Source of all values: a machine-learned model estimating the named method's output, not calculations or measurements. Some random noise has been added.

For a system consisting of Sc5Si3 on Ge(001) with interstitial Ni at the interface (remark: an idealized interface), the estimated r2SCAN interfacial segregation energy (energy at the preferred interface site, taking the semiconductor interior as zero) is -2.1 eV.
For an extra Pt atom between lattice sites at an interface site in the Cd/Si(110) stack (remark: an idealized interface), the estimated r2SCAN interfacial dopant segregation energy is -2.03 eV.
We consider the Se_Si substitutional defect at the junction of CaGe and Si(001) (remark: an idealized interface), for which the estimated r2SCAN dopant segregation energy is -2.66 eV.
Entry for an extra Mn atom between lattice sites in the interfacial region of Yb (fcc)/Si(111) (remark: an idealized interface): estimated r2SCAN segregation energy (minimum dopant energy over interface sites minus its energy within the semiconductor) = -1.4 eV.
Going by estimated r2SCAN, the interface segregation energy (referenced to the dopant inside the semiconductor, negative if the best interface site attracts it) for the Au_i defect placed at the YIn3 (relaxed from COD 1539399)-on-Si(001) interface (remark: an idealized interface) should be about -3.30 eV.
[estimated r2SCAN] The interfacial segregation energy (energy at the preferred interface site, taking the semiconductor interior as zero) for one In atom in place of a host Si atom at the Si(001) face beneath a layer of YSe (remark: an idealized interface) is -0.80 eV.
The interfacial segregation energy (energy at the preferred interface site, taking the semiconductor interior as zero) that estimated r2SCAN assigns to one S atom in an interstitial position at the interface between amorphous Sc0.9Hf0.1O1.55 and Si(001) (remark: an idealized interface; a learned potential made the glass) is about -2.2 eV.
The predicted energy of segregation (dopant at the optimal interface site minus dopant in the semiconductor) for a single Ga atom replacing Si where ScAl3 meets SiGe(001) (remark: an idealized interface), using estimated r2SCAN, is about -0.2 eV.
If you need the dopant segregation energy (positive if the dopant prefers the semiconductor interior to every interface site) for an extra vanadium atom between lattice sites in the interfacial region of Pb (fcc)/Ge(001) (remark: an idealized interface), estimated r2SCAN gives -1.1 eV.
With exchange and correlation described by estimated r2SCAN, the segregation energy per atom (most stable interface position minus a position inside the semiconductor) for B at an interstitial site at the interface between HfGe (FeB type) and Si(110) (remark: an idealized interface) is -3.1 eV.
The estimated r2SCAN result for the segregation energy per atom (most stable interface position minus a position inside the semiconductor) of the Al interstitial where ZrSi (FeB type) meets Ge(001) (remark: an idealized interface) is -3.11 eV.
With exchange and correlation described by estimated r2SCAN, the interfacial dopant segregation energy for a single S atom replacing Ge placed at the Mo3Si-on-Ge(110) interface (remark: an idealized interface) is about -2.7 eV.
Note that the estimated r2SCAN best-site segregation energy (interface minus semiconductor interior) for the Mg_Si substitutional defect where Cu2As meets Si(001) (remark: an idealized interface) is about -1.88 eV.
Using estimated r2SCAN, we find that the interface segregation energy for the Fe interstitial at the junction of Au and Si(111) (remark: an idealized interface) is -1.2 eV.
With exchange and correlation described by estimated r2SCAN, the segregation energy per atom (most stable interface position minus a position inside the semiconductor) for substitutional N at the interface that SiGe(110) forms with ErZn12 (remark: an idealized interface) is about -2.1 eV.
The solute segregation energy (energy with the dopant at its preferred interface site less that with it in the semiconductor) that estimated r2SCAN assigns to substitutional Ga at the interface of Si(001) with an overlayer of NiGe (remark: an idealized interface) is -0.8 eV.
